Estimated by a model fitted to DFT

Sc on Hf's site next to Si on O's site in monoclinic HfO2 (space group P21/c) was studied in ML-predicted DFT-HSE06 (remark: shallow levels aren't counted), where its transition level above valence band (+3/+1) equals 2.93 eV.
Within ML-estimated DFT-HSE06, the complex formed by a Sb-for-Al substitution and a F-for-O substitution (Sb(Al)–F(O)) in corundum (alumina) (remark: shallow levels aren't counted) is found to have a transition level above valence band (+1/-1) of 6.34 eV.